HgNi6O7 in No. 164 by ML-r²SCAN+U and PBEsol+U → highest polar longitudinal optical phonon frequency 560 cm⁻¹
RbTlTiCl6 in P312 by ML-r²SCAN+rVV10 shifted to the HSE06 gap → α at 589 nm (direct transitions only) 0.0 per μm